# Machine-learning estimates for materials that may not exist (not calculations)

We ran ML-DFT (r2SCAN) on Cr3Sr2In in P4132 and found that its predicted Eg is 0.0 eV. We ran ML-r²SCAN+rVV10 on Cd3La2Ba4S10 in Cmc21, no. 36 and found that its effective mass of electrons is 0.6 m_0. We ran ML-DFT (r2SCAN) on Pd2MgO5 in P3m1, no. 156 and found that its formation energy from the elements is -1.0 eV per atom. When amorphous Cu71Y17Si12 oxide is calculated with ML-r²SCAN+rVV10 (remark: a learned potential made the glass), the formation energy per atom is -2.0 eV per atom. We ran ML-hybrid DFT (HSE06) on CaScGe in Imm2 and found that its predicted Eg is 0.0 eV. When ScRh on Cd2SeTe(110) is calculated with ML-r²SCAN with HSE06 band edges (remark: this method failed a lab check), the Schottky barrier to the conduction band is -0.3 eV. When NiY6Te5 in P3121, no. 152 is calculated with ML-r²SCAN+rVV10, the shear modulus G is 36 GPa. When ZnTeS4 in Pbcn, no. 60 is calculated with ML-DFT (r2SCAN), the predicted Eg is 1.1 eV. When a vacancy on the Ga sublattice (VGa) in GaIn4As5 in I-4m2, no. 119 is calculated with ML-r²SCAN+rVV10 with HSE06 band edges (remark: further charges may be stable), the trap level Et − Ev (+/0) is 0.4 eV. We ran ML-DFT (r2SCAN) on HErTi2O6 in Pmc21, no. 26 and found that its ε_inf is 5.0. When BaBe2Se8 in P-3 (at 300 K) is calculated with ML-r²SCAN+rVV10, the isotope-pure lattice thermal conductivity (LTC) is 0.8 W/mK. We ran ML-RPBE on the lanthanum tristannide (111) surface in Pm-3m, no. 221 and found that its ΔE_N (RPBE) is 0.9 eV.